Learned estimates of DFT results for real and hypothetical materials (not first-principles results).

Calculations on Ba7Ca2P14Pd14Au3 (C2/m) with ML-HSE06 yield a predicted energy gap including spin-orbit interaction of 0.00 eV.